Estimates for ideal, clean interfaces

{"compound": "Ni (111) coating on CaCO3 (10−14) (calcite structure)", "method": "ML-r²SCAN+rVV10", "remark": "this method failed a lab check: a work of adhesion's change between two substrates", "work of separation [J/m²]": 0.87}
{"compound": "YPt2 (100) deposited on Ba3TiS5 (001)", "method": "ML-r²SCAN+rVV10", "remark": "this method failed a lab check: work of separation", "work of separation [J/m²]": 1.21}
{"compound": "YOF (01-12) deposited on YI3 (0001)", "method": "ML-r²SCAN+rVV10", "work of separation [J/m²]": 0.26}
{"compound": "Fm-3m YSe(100) on I4/mmm Gd2BiO2(001)", "method": "ML-r²SCAN+rVV10", "work of separation [J/m²]": 1.89}
{"compound": "P6/mmm YCu5(0001) on P63/mmc BaAgSb(0001)", "method": "ML-r²SCAN+rVV10", "remark": "this method failed a lab check: work of separation", "work of separation [J/m²]": 0.88}
{"compound": "Ca3SiO (110) deposited on CeO2 (111)", "method": "ML-r²SCAN+rVV10", "work of separation [J/m²]": 1.5}
{"compound": "Gd2BiO2 (101) deposited on LaRh (010)", "method": "ML-r²SCAN+rVV10", "work of separation [J/m²]": 1.29}
{"compound": "Nb2B3 (010) deposited on MgPdF6 (01-12)", "method": "ML-r²SCAN+rVV10", "remark": "this method failed a lab check: work of separation", "work of separation [J/m²]": 5.34}
{"compound": "Cu3Au (100) deposited on Li3NbO4 (100)", "method": "ML-r²SCAN+rVV10", "remark": "this method failed a lab check: work of separation", "work of separation [J/m²]": 0.79}
{"compound": "I41/amd Sn(100) on Cmcm SrSn(001)", "method": "ML-r²SCAN+rVV10", "work of separation [J/m²]": 1.05}
{"compound": "DyH2 (111) deposited on HoMg (100)", "method": "ML-r²SCAN+rVV10", "work of separation [J/m²]": 1.51}
{"compound": "Li2AgSb (100) deposited on BaSnO3 (100)", "method": "ML-r²SCAN+rVV10", "work of separation [J/m²]": 1.88}
{"compound": "Os (0001) coating on CaO (001) (rock salt structure)", "method": "ML-r²SCAN+rVV10", "remark": "this method failed a lab check: a work of adhesion's change between two substrates", "work of separation [J/m²]": 0.98}
{"compound": "Ta2GaC (0001) deposited on ZrAl3 (101)", "method": "ML-r²SCAN+rVV10", "work of separation [J/m²]": 4}
{"compound": "MoN (11-20) deposited on CdP2 (110)", "method": "ML-r²SCAN+rVV10", "remark": "this method failed a lab check: work of separation", "work of separation [J/m²]": 1.96}
{"compound": "PdTe (10-10) deposited on TbN (100)", "method": "ML-r²SCAN+rVV10", "remark": "this method failed a lab check: work of separation", "work of separation [J/m²]": 0.86}
{"compound": "Cr (110) coating on CoSi (001) (FeSi structure)", "method": "ML-r²SCAN+rVV10", "remark": "this method has passed no lab check, and failed one on pairs that react", "work of separation [J/m²]": 4.09}
{"compound": "PtGe2 (110) deposited on TiPtGe (110)", "method": "ML-r²SCAN+rVV10", "remark": "this method failed a lab check: work of separation", "work of separation [J/m²]": 2.39}
{"compound": "P4/mmm TaRu(110) on Pm-3m RuAl(111)", "method": "ML-r²SCAN+rVV10", "work of separation [J/m²]": 5.24}
{"compound": "Rh (111) deposited on SnNb2O6 (100)", "method": "ML-r²SCAN+rVV10", "remark": "this method failed a lab check: work of separation", "work of separation [J/m²]": 1.37}
{"compound": "Pm-3m LuPd(110) on I4/mcm Ta2Si(112)", "method": "ML-r²SCAN+rVV10", "work of separation [J/m²]": 3.34}
{"compound": "Ni(111) on TaN-ended Ta2N(−12−11) (ε-Fe2N structure)", "method": "ML-r²SCAN+rVV10", "remark": "this method has passed no lab check, and failed one on pairs that react", "work of separation [J/m²]": 4.43}
{"compound": "NbAu2 (10-11) deposited on Cu15Si4 (110)", "method": "ML-r²SCAN+rVV10", "work of separation [J/m²]": 3.12}
{"compound": "Pt2B (0001) deposited on rhombohedral LaAlO3 (11-20)", "method": "ML-r²SCAN+rVV10", "remark": "this method failed a lab check: work of separation", "work of separation [J/m²]": 1.34}